Machine-learning estimates:

At the ML-r2SCAN level, Si4Hg12Te7S7 in C2/m shows an electron polaron binding of 17 meV. According to ML-r2SCAN+rVV10 and r2SCAN, Cu2C3N6H6Br2 in P2_1/m, No. 11 has an electron polaron binding of 70 meV. At the ML-r2SCAN level, V4SrNa2BaRb2O14 in P-1, No. 2 shows an electron polaron binding of 352 meV. At the ML-r2SCAN+rVV10 and r2SCAN level, TaBaRbS4 in P6_3mc, No. 186 shows an electron polaron binding of 81 meV. At the ML-r2SCAN+rVV10 and r2SCAN level, AlZnAgS3 in Cm, No. 8 shows an electron polaron binding of 25 meV. According to ML-r2SCAN+rVV10 and r2SCAN, BaClF in P4/nmm has an electron polaron binding of 125 meV. According to ML-r2SCAN, CsAlS2 in Pna21 has an electron polaron binding of 52 meV. According to ML-r2SCAN, TaBaAsO6 in P-31c, No. 163 has an electron polaron binding of 193 meV. At the ML-r2SCAN+rVV10 and r2SCAN level, SnMgSr5Se5S2 in P4mm, No. 99 shows an electron polaron binding of 41 meV. According to ML-r2SCAN, Na4NH in I4_1/a, No. 88 has an electron polaron binding of 76 meV. At the ML-r2SCAN level, Al2MoO6 in P42/mnm shows an electron polaron binding of 204 meV. According to ML-r2SCAN, cesium perchlorate (CsClO4) in I4_1/a, No. 88 has an electron polaron binding of 133 meV.